triclinic NbSb2O5Cl (P-1), neutral Cl vacancy defect, Cl-rich; ML-DFT-r2SCAN; E_f (unrelaxed): 3.6 eV
Ba2GaSbO6 (I4/m), neutral Sb vacancy, Sb-rich; ML-DFT-r2SCAN; E_f (unrelaxed): 14 eV
monoclinic Pd3Ge4 (C2/m), neutral Pd vacancy defect, Pd-rich; ML-DFT-r2SCAN; E_f (unrelaxed): 1.8 eV
tetragonal BaBeBi2 (I4/mmm), neutral Be vacancy defect, Be-rich; ML-r²SCAN+rVV10; E_f (unrelaxed): 0.7 eV
tetragonal SrIr2Ge2 (I4/mmm), neutral Sr vacancy defect, Sr-rich; ML-DFT-r2SCAN; E_f (unrelaxed): 3.7 eV
tetragonal Mg2BeHgSe4 (I4/m), neutral Mg vacancy defect, Mg-rich; ML-r²SCAN+rVV10; E_f (unrelaxed): 5 eV
triclinic Fe3Cu7RhO13 (P-1), neutral Rh vacancy defect, Rh-rich; ML-DFT-r2SCAN; E_f (unrelaxed): 5.0 eV
hexagonal YPtSi (P-62m), neutral Si vacancy defect, Si-rich; ML-DFT-r2SCAN; E_f (unrelaxed): 2.1 eV
monoclinic TaVSe5 (P2_1/c), neutral vanadium vacancy defect, V-rich; ML-DFT-r2SCAN; E_f (unrelaxed): 4.6 eV
Mg3RhAl3Ge2 (P-62m), neutral Ge vacancy, Ge-rich; ML-DFT-r2SCAN; E_f (unrelaxed): 1.8 eV
monoclinic Ag3NbO4 (C2/c), neutral O vacancy defect, O-rich; ML-DFT-r2SCAN; E_f (unrelaxed): 4.0 eV
orthorhombic PdSi (Pnma), neutral Si vacancy defect, Si-rich; ML-DFT-r2SCAN; E_f (unrelaxed): 1.1 eV
MgRh2Bi (P4/nmm), neutral Rh vacancy, Rh-rich; ML-DFT-r2SCAN; E_f (unrelaxed): 0.6 eV
orthorhombic ZnNi2Bi4 (Cmcm), neutral Bi vacancy defect, Bi-rich; ML-r²SCAN+rVV10; E_f (unrelaxed): 1.9 eV
tetragonal WV4Pt5 (P4/mmm), neutral Pt vacancy defect, Pt-rich; ML-DFT-r2SCAN; E_f (unrelaxed): 3.5 eV
triclinic MoSn2 (P-1), neutral Sn vacancy defect, Sn-rich; ML-DFT-r2SCAN; E_f (unrelaxed): 2.4 eV
monoclinic Na6PS5I (Cc), neutral I vacancy defect, I-rich; ML-DFT-r2SCAN; E_f (unrelaxed): 3.4 eV
hexagonal Pr2Zn6Pd3 (P-62m), neutral Pd vacancy defect, Pd-rich; ML-DFT-r2SCAN; E_f (unrelaxed): 1.9 eV
trigonal Cu31Ge12 (P321), neutral Cu vacancy defect, Cu-rich; ML-DFT-r2SCAN; E_f (unrelaxed): 0.45 eV
tetragonal VNi2Si2 (I4/mmm), neutral Ni vacancy defect, Ni-rich; ML-DFT-r2SCAN; E_f (unrelaxed): 1.6 eV
Pb(PF6)F (C2/m), neutral P vacancy, P-rich; ML-DFT-r2SCAN; E_f (unrelaxed): 20 eV
trigonal SrBi2NiSe5 (P3), neutral Bi vacancy defect, Bi-rich; ML-DFT-r2SCAN; E_f (unrelaxed): 3.3 eV
hexagonal Zr3MnPd6 (P6/mmm), neutral Zr vacancy defect, Zr-rich; ML-DFT-r2SCAN; E_f (unrelaxed): 3.4 eV
cubic Y6Ti23P (Fm-3m), neutral P vacancy defect, P-rich; ML-DFT-r2SCAN; E_f (unrelaxed): 4.6 eV
tetragonal Zr5Os4Ga (P4/mmm), neutral Os vacancy defect, Os-rich; ML-DFT-r2SCAN; E_f (unrelaxed): 1.6 eV
monoclinic Tl2CdV2O7 (P2_1/c), neutral Tl vacancy defect, Tl-rich; ML-DFT-r2SCAN; E_f (unrelaxed): 3.3 eV
Al2B (I4/mcm), neutral Al vacancy, Al-rich; ML-DFT-r2SCAN; E_f (unrelaxed): 1.4 eV
cubic Zr4Pt2V (Fd-3m), neutral Pt vacancy defect, Pt-rich; ML-DFT-r2SCAN; E_f (unrelaxed): 4.3 eV
Zn2GeSiP4 (I-4), neutral P vacancy, P-rich; ML-DFT-r2SCAN; E_f (unrelaxed): 3.4 eV
SrSnO3 (R-3), neutral O vacancy, O-rich; ML-DFT-r2SCAN; E_f (unrelaxed): 5.0 eV
tetragonal ScAs2 (I4/mcm), neutral Sc vacancy defect, Sc-rich; ML-DFT-r2SCAN; E_f (unrelaxed): 4.9 eV
cubic Nb6OsPt (Pm-3), neutral Nb vacancy defect, Nb-rich; ML-DFT-r2SCAN; E_f (unrelaxed): 3.3 eV